Approximate values: calculated results with some random noise added.

For aluminum occupying Ge or Si lattice sites at the interface of germanium on (001)-oriented silicon (at a coverage of 1.69 × 10¹⁴ atoms cm⁻²), we find the approximate hybrid DFT (HSE06) dopant segregation energy (interface minus Ge bulk) to be 0.10 eV.
If approximate HSE06 (VASP, unrelaxed, k points: 2) is used for As for Ge in the film (site 5, with 5 Ti, 1 Ge and 1 Si as neighbours) at a contact of amorphous Ti0.33(Si,Ge)0.67 on Si0.5Ge0.5, sample 2, the resulting ΔΦBn is -0.20 eV.
Using approximate hybrid DFT (HSE06), we find that the segregation energy from bulk GaAs for Al- or Ga-site Sn at the Al0.5Ga0.5As-on-GaAs(001) interface (at a coverage of 1.56 × 10¹⁴ atoms cm⁻²) is -0.10 eV.
With the approximate hybrid DFT (HSE06) functional, the relative solute energy in bulk Si0.75Ge0.25 (solute in bulk Si taken as zero) for gallium substituted for germanium or silicon at the interface of Si0.75Ge0.25 grown on Si(110) (at a coverage of 1.19 × 10¹⁴ atoms cm⁻²) (remark: the alloy is an ordered stand-in) works out to about -0.20 eV.
If you need the n-type Schottky barrier height for a Co (0001) contact to WSi2N4 monolayer (remark: this method failed a lab check: a barrier's change between two contacts, against spectra), approximate r²SCAN+rVV10 with HSE06 band edges gives about 1.4 eV.
Using approximate DFT (r2SCAN), we find that the ΔEv (Si0.75Ge0.25 relative to Si) for the Si0.75Ge0.25/Si(110) interface (remark: the alloy is an ordered stand-in) is 0.2 eV.
For reference, the approximate DFT (r2SCAN) minimum segregation energy for gold in hexagonal close-packed cobalt at 650 K is about -0.20 eV.
Evaluating the n-type Schottky barrier height for LaPd5/GaSb (100) (remark: this method failed its lab check) with approximate r²SCAN with HSE06 band edges gives about 0.5 eV.
The segregation energy ΔE_seg vs. bulk for Al for Si in plane 2 (site 1, with 4 Si as neighbours) at a contact of amorphous Ti0.50Si0.50 on Si, sample 14, according to approximate r²SCAN (VASP, relaxed), is about -0.85 eV.
Next is Zn migration by the interstitial mechanism in GaN (P63mc, wurtzite, charge +2), where approximate hybrid DFT (HSE06) puts the migration barrier in the (0 0 1) plane at 1.37 eV.
In this work, the (0/-1) CTL above the VBM for a pair made of a Cu-on-Zn substitution and a Na-on-Zn substitution (CuZn–NaZn) in ZnO at the approximate PBE0 level is 0.9 eV.
Next is a pair made of a Be-on-Ga substitution and a C-on-O substitution (BeGa–CO) in monoclinic Ga2O3, where approximate hybrid DFT (HSE06) puts the association energy (positive means attraction) for neutral defects at 0.90 eV.
For a pair made of a Zn-on-Al substitution and the H interstitial (Zn_Al–H_i) in AlN, the association energy (positive means attraction) for (Zn_Al–H_i)′′ from Zn_Al′ + H_i′ at the approximate DFT (r2SCAN) level of theory is -0.5 eV.
Property: association energy (positive means attraction) for (S_N–S_N)′ from S_N^× + S_N^× + e⁻; system: a pair made of a S-on-N substitution and a S-on-N substitution (SN–SN) in AlN; approximate hybrid DFT (HSE06) value: about 0.46 eV.
Within approximate PBE0, the (0/-1) CTL above the VBM for a pair made of a Li-on-Be substitution and a Li-on-Be substitution (LiBe–LiBe) in α-BeO comes to 1.48 eV.
